Estimated by a model fitted to DFT

At the ML-HSE06 level, O on Si's site next to Sn on Si's site in silicon shows a binding energy for all-neutral constituents of 0.79 eV.